compound  space group  system  theory  remark  result
NiPtCu2  C2/m, no. 12  -  ML-r2SCAN  -  estimated energy gap 0.00 eV
Cs3SbSe3  P213, no. 198  -  ML-r2SCAN and r2SCAN+rVV10  -  static dielectric constant 7.5
TlIn5Se8  C2/m, no. 12  (001) facet  an ML model of the study of adsorption in HSE06 (starting from r2SCAN+rVV10's structures)  -  E_ads(O) from HSE06 2.22 eV
crystalline Fe3NiN4 on amorphous ZrO2  -  -  ML-r2SCAN  a learned potential made the glass  unrelaxed work of separation 1.76 J m-2
monolayer WSi2N4 on Ga(010)  -  -  ML-r2SCAN+rVV10  -  unrelaxed work of separation W_sep 0.26 J m-2
UTi  R-3m, no. 166  -  ML-r2SCAN  -  plasma energy ħω_p 3.61 eV
bcc vanadium  -  Pd in dilute solid solution  ML-r2SCAN  -  solution energy E_sol (elemental solute reference) -1.01 eV
HfSc2Ni4Pd2O13  P2/c, no. 13  -  ML-r2SCAN  -  bulk modulus B_0 183 GPa